{"compound": "orthorhombic Ca₂Cr₃Bi", "space_group": "Pmm2, #25", "method": "ML-r2SCAN+rVV10", "states at Fermi level [per eV per atom]": 0.405}
{"compound": "tetragonal La₂Fe₃CuNb₄", "space_group": "P-4m2, #115", "method": "ML-r²SCAN", "interband ε2 (1 eV)": 44.2}
{"compound": "Ca2LaIn9", "space_group": "P4/mmm", "method": "ML-r²SCAN", "elastic constant (C33) [GPa]": 77}
{"compound": "monoclinic La₂NiPdO₆", "space_group": "C2/m, #12", "method": "ML-HSE", "birefringence": 0.088}